Approximate values from a learned model for materials that may not exist (not first-principles results)

Q: What does ML-r2SCAN+rVV10 give for arsenene monolayer on a Sn(101) electrode?
A: The rigid work of separation is 0.39 J m-2.

Q: What does ML-r2SCAN+rVV10 give for SnSe2 monolayer on an AuIn2(111) electrode?
A: The rigid work of separation is 0.83 J m-2.

Q: What does ML-r2SCAN+rVV10 give for monolayer WSi2N4 on VN(100)?
A: The rigid work of separation is 0.43 J m-2.

Task: estimate the ML-r2SCAN+rVV10 result for SnSe2 monolayer on a Sb(01-12) electrode.
Answer: rigid work of separation 0.38 J m-2

Q: What does ML-r2SCAN+rVV10 give for PdS2 monolayer on a Sn(101) electrode?
A: The rigid work of separation is 0.43 J m-2.

Q: What does ML-r2SCAN+rVV10 give for PtS2 monolayer on a Ni(100) electrode?
A: The rigid work of separation is 2.09 J m-2.

Q: What does ML-r2SCAN+rVV10 give for monolayer GaS on ZrC(100)?
A: The rigid work of separation is 0.50 J m-2.

Task: estimate the ML-r2SCAN+rVV10 result for WSi2N4 monolayer on a Sn(101) electrode.
Answer: rigid work of separation 0.29 J m-2

Q: What does ML-r2SCAN+rVV10 give for monolayer PdSe2 on Ag(111)?
A: The rigid work of separation is 0.99 J m-2.

Q: What does ML-r2SCAN+rVV10 give for ZrS3 monolayer on an AuIn2(111) electrode?
A: The rigid work of separation is 0.45 J m-2.

Task: estimate the ML-r2SCAN+rVV10 result for GeSe monolayer on a NiSi2(111) electrode.
Answer: rigid work of separation 1.09 J m-2

Task: estimate the ML-r2SCAN+rVV10 result for Sb2Te3 monolayer on a Td-WTe2 electrode.
Answer: rigid work of separation 0.26 J m-2

Task: estimate the ML-r2SCAN+rVV10 result for PtTe2 monolayer on a NiAl(110) electrode.
Answer: rigid work of separation 1.08 J m-2

Task: estimate the ML-r2SCAN+rVV10 result for MoSe2 monolayer on a RuO2(110) electrode.
Answer: rigid work of separation 0.42 J m-2

Task: estimate the ML-r2SCAN+rVV10 result for monolayer MoSe2 on CoSi2(111).
Answer: rigid work of separation 0.40 J m-2

Q: What does ML-r2SCAN+rVV10 give for monolayer WSe2 on Cr(110)?
A: The rigid work of separation is 1.42 J m-2.